# Approximate values from a learned model (not simulated directly)

| crystal | space group | theory | remark | result |
|---|---|---|---|---|
| zinc (0001) on top of disilicon dinitride oxide (100) | - | ML-r2SCAN+rVV10 with HSE06 band edges | this method failed a lab check | hole barrier 3.0 eV |
| Ta4CuSi | I422, #97 | ML-r2SCAN | - | elastic constant (C44) 159 GPa |